Machine-learning estimates, not calculations

{"compound": "4H-SiC", "system": "Sb on C's site next to Ti on Si's site", "method": "ML-estimated HSE06", "binding energy of the neutral pair [eV]": 1.32}
{"compound": "tetragonal SrTiO3", "system": "Al on Ti's site next to Li on Sr's site", "method": "ML-HSE06", "binding energy when E_F lies at the host's own trapped hole's level [eV]": 0.53}
{"compound": "quartz (SiO2)", "space_group": "P3221", "system": "complex of a Ga atom occupying a Si site and an extra, interstitial C atom", "method": "ML-estimated HSE06", "neutral-state association energy [eV]": 3.86}
{"compound": "wurtzite AlN", "space_group": "P63mc", "system": "nearest-neighbour configuration of Ga occupying one Al site and interstitial Fe", "method": "surrogate HSE06", "binding energy with the Fermi level at mid-gap [eV]": 0.05}